monoclinic Ca<sub>4</sub>Mg<sub>8</sub>In<sub>7</sub>SbAu<sub>8</sub> [Cm, monoclinic] / ML-r²SCAN / bulk modulus: 63 GPa
junction between In<sub>0.125</sub>Al<sub>0.125</sub>Ga<sub>0.75</sub>As<sub>0.625</sub>P<sub>0.375</sub> and InAs<sub>0.25</sub>P<sub>0.75</sub>, pseudomorphic on InP(110) / ML-HSE06 + spin-orbit coupling (remark: this method failed a lab check) / electron barrier from the first layer into the second: -0.01 eV